1. BaHf0.75Ti0.25O3–YGaO3 heterointerface on SrTiO3(001): an ML model of a dielectric-dependent hybrid + spin-orbit coupling (remark: this method failed a lab check) electron barrier from the first layer into the second 1.4 eV
2. CaZr0.25Sn0.75O3–CaSnO3 heterointerface on Sr0.5Ca0.5Zr0.25Ti0.75O3(001): an ML model of a dielectric-dependent hybrid + spin-orbit coupling (remark: this method failed a lab check) electron barrier from the first layer into the second -0.9 eV
3. K0.5Na0.5NbO3/K0.5Na0.5Ta0.25Nb0.75O3 on NdGaO3(001): an ML model of a dielectric-dependent hybrid + spin-orbit coupling (remark: this method failed a lab check) electron barrier from the first layer into the second 0.1 eV
4. KNbO3–PbTiO3 heterointerface on PbGeO3(001): an ML model of a dielectric-dependent hybrid + spin-orbit coupling (remark: this method failed a lab check) electron barrier from the first layer into the second 0.6 eV
5. PbSn0.5Ti0.5O3–PbTiO3 heterointerface on KTaO3(001): an ML model of a dielectric-dependent hybrid + spin-orbit coupling (remark: this method failed a lab check) electron barrier from the first layer into the second -0.5 eV
6. LaSc0.5In0.5O3–LaGa0.25Sc0.75O3 heterointerface on PbTiO3(001): an ML model of a dielectric-dependent hybrid + spin-orbit coupling (remark: this method failed a lab check) electron barrier from the first layer into the second -0.1 eV
7. β-AlIn0.25Ga0.75O3–β-AlGaO3 heterointerface on β-Ga2O3(−201): an ML model of a dielectric-dependent hybrid + spin-orbit coupling (remark: this method failed a lab check) electron barrier from the first layer into the second 0.2 eV
8. β-Al1.5In0.25Ga0.25O3/β-Al0.75In0.5Ga0.75O3 on β-AlGaO3(010): an ML model of a dielectric-dependent hybrid + spin-orbit coupling (remark: this method failed a lab check) electron barrier from the first layer into the second -1.1 eV
9. KTaO3–BaSnO3 heterointerface on GdScO3(001): an ML model of a dielectric-dependent hybrid + spin-orbit coupling (remark: this method failed a lab check) electron barrier from the first layer into the second -0.4 eV
10. KTa0.5Nb0.5O3–LaAl0.25Sc0.75O3 heterointerface on SrTiO3(001): an ML model of a dielectric-dependent hybrid + spin-orbit coupling (remark: this method failed a lab check) electron barrier from the first layer into the second 3.1 eV
11. β-Al0.25In0.25Ga1.5O3–β-AlGaO3 heterointerface on β-Al0.75Ga1.25O3(010): an ML model of a dielectric-dependent hybrid + spin-orbit coupling (remark: this method failed a lab check) electron barrier from the first layer into the second 1.2 eV
12. Sr0.5Pb0.5Zr0.75Hf0.25O3–KTaO3 heterointerface on K0.5Na0.5Ta0.25Nb0.75O3(001): an ML model of a dielectric-dependent hybrid + spin-orbit coupling (remark: this method failed a lab check) electron barrier from the first layer into the second -1.3 eV